Surrogate-model predictions

With ML-estimated HSE06, we obtain for a nearest-neighbor Pd_{C}–H_{i} pair in 3C-silicon carbide in F-43m (remark: shallow levels aren't counted) a transition level ε(2+/+) measured from the VBM of 0.33 eV.